Estimates, from a fitted model

For each compound: ML-estimated electron effective mass [m₀]; ML-estimated volume per atom [Å³ per atom]; ML-estimated bulk modulus [GPa]
P63mc Na6MnO4, 0.467 14.21 56
KCdSb, 0.093 31.9 25.2
Sb2S2.1Se0.9, 0.309 25.2 28.7
Li3AlO3, 0.57 9.38 89
Ta4AgP3O18, 1.79 13.54 126
chalcopyrite MgGeAs2, 0.098 24.3 63
SrAl2Lu2O7, 0.63 11.03 188
Ag0.1Na0.9YSe2O6, 4.60 15.03 43.6